# Output of a DFT surrogate for real and hypothetical materials (not calculations)

| Crystal | Symmetry | System | Theory | Formation energy E_f [eV] |
|---|---|---|---|---|
| Sb₃SeS₃ | P-1 | neutral S monovacancy, in the sulfur-rich limit | ML-r2SCAN+rVV10 | 1.1 |
| Ba₃CoNb₂O₉ | P-3m1 | neutral O monovacancy, in the oxygen-rich limit | ML-r2SCAN | 5.9 |
| GeAs4Se8 | F-43m | neutral Ge vacancy, Ge-rich | ML-r2SCAN+rVV10 | 1.6 |
| CuMn | C2/m | neutral Cu monovacancy, in the copper-rich limit | ML-r2SCAN | 1.1 |